Estimated by a model fitted to DFT

film of CuAu-type NbIr(110) on hexagonal Zr₃Al₃C₅(0001) / ML-predicted r2SCAN+rVV10 / work of separation: 3.88 J/m²
film of orthorhombic Ir₃Si₄(100) on orthorhombic Cu₂GeTe₃(010) / ML-predicted r2SCAN+rVV10 / work of separation: 1.52 J/m²
film of cubic LuMg(100) on monoclinic ZnSiO₃(110) / ML-predicted r2SCAN+rVV10 (remark: this method failed a lab check: work of separation) / work of separation: 3.01 J/m²
film of cubic RhSi(110) on tetragonal CoGa₃(100) / ML-predicted r2SCAN+rVV10 / work of separation: 2.42 J/m²
film of rhombohedral RhF₃(011̄2) on cubic Mg₂Sn(111) / ML-predicted r2SCAN+rVV10 / work of separation: 2.39 J/m²
film of tetragonal TaP(101) on cubic ErNiSb(110) / ML-predicted r2SCAN+rVV10 (remark: this method failed a lab check: work of separation) / work of separation: 2.62 J/m²
Li(110)/Ta₂O₅(111) / ML-predicted r2SCAN+rVV10 (remark: this method failed a lab check: a work of adhesion's change between two substrates) / work of separation: 1.87 J/m²
film of hexagonal YCu₅(101̄0) on SiO₂(100) [I4̄2d] / ML-predicted r2SCAN+rVV10 (remark: this method failed a lab check: work of separation) / work of separation: 2.86 J/m²